Estimated by a model fitted to DFT

When the monoclinic Co2Al9(101)/AuCu3-type TmIn3(111) interface is calculated with ML-estimated r2SCAN+rVV10, the work of separation is 2.26 J/m².
We ran ML-estimated r2SCAN+rVV10 on the cubic VN(100)/tetragonal AgIn5Se8(001) interface (remark: this method failed a lab check: work of separation) and found that its work of separation is 0.7 J/m².
When Al(001)/rutile-type GeO2(100) is calculated with ML-estimated r2SCAN+rVV10 (remark: this method failed a lab check: a work of adhesion's change between two substrates), the work of separation is 1.86 J/m².
We ran ML-estimated r2SCAN+rVV10 on the cubic LaMg2(110)/hexagonal Sc2O2S(0001) interface (remark: this method failed a lab check: work of separation) and found that its work of separation is 1.07 J/m².
We ran ML-estimated r2SCAN+rVV10 on the orthorhombic IrSi(011)/hexagonal Re(0001) interface and found that its work of separation is 4.01 J/m².
We ran ML-estimated r2SCAN+rVV10 on the cubic CaS(100)/cubic LiBr(100) interface and found that its work of separation is 0.73 J/m².
When the α-Al(110)/tetragonal Cu2S(100) interface is calculated with ML-estimated r2SCAN+rVV10 (remark: this method failed a lab check: work of separation), the work of separation is 1.25 J/m².
We ran ML-estimated r2SCAN+rVV10 on the orthorhombic SrGd2O4(001)/SiO2(100) [P4_12_12] interface and found that its work of separation is 2.41 J/m².
When the orthorhombic AuSn4(001)/hexagonal Zr(10-11) interface is calculated with ML-estimated r2SCAN+rVV10, the work of separation is 2.89 J/m².
We ran ML-estimated r2SCAN+rVV10 on the cubic RuAl(110)/hexagonal CrSb(0001) interface and found that its work of separation is 2.91 J/m².
We ran ML-estimated r2SCAN+rVV10 on the tetragonal TaAs(001)/orthorhombic V3B4(001) interface and found that its work of separation is 4.86 J/m².
We ran ML-estimated r2SCAN+rVV10 on the CsCl-type PrHg(111)/orthorhombic Co2Si(001) interface and found that its work of separation is 2.7 J/m².
We ran ML-estimated r2SCAN+rVV10 on Immm K2PtS2(011) on Pna21 ZnGeN2(010) and found that its work of separation is 0.56 J/m².
When the monoclinic Ta6S(001)/tetragonal MoSi2(101) interface is calculated with ML-estimated r2SCAN+rVV10, the work of separation is 4.59 J/m².
When the AlB2-type ThNi2(10-11)/InSe(0001) [P6_3/mmc] interface is calculated with ML-estimated r2SCAN+rVV10 (remark: this method failed a lab check: work of separation), the work of separation is 1.13 J/m².
We ran ML-estimated r2SCAN+rVV10 on the rhombohedral Al2O3(01-12)/cubic MgTe2(100) interface and found that its work of separation is 0.77 J/m².